Values estimated by a neural network for real and hypothetical materials (not simulated directly):

[ML-r²SCAN with spin–orbit coupling] B8H10SN3 (P-42_1m): spin-splitting energy ΔE (CB) = 0.0 meV
[ML-r²SCAN+U] HgWF7 (P2_1/m): estimated hydrostatic deformation potential of the gap (dE_g/dlnV) = 0.49 eV
[ML-r2SCAN] TiZn3Cu9Rh3 (P6_3/mmc): reflectance (λ = 450 nm) = 60.0 %
[ML-r2SCAN] ScBe (Pm-3m): interband imaginary permittivity ε″ at 0.5 eV = 9.2
[ML-r²SCAN+U] ZnFe4Co3F16 (Pm-3m): energy advantage of parallel spin alignment over the best alternative arrangement = -16 meV per magnetic atom
[ML-r²SCAN+rVV10 with HSE06 band edges] ScNi2(100)/BeSiN2(010) (remark: this method failed a lab check): p-type SBH = 3.19 eV
[ML-r²SCAN+rVV10] AuSn5Ga4 (P4/nmm): bulk/shear modulus ratio = 5.40
[ML-r²SCAN+U] CoGa2TiO6 (C2/c): energy separation to the next valence band of the same spin = 0.006 eV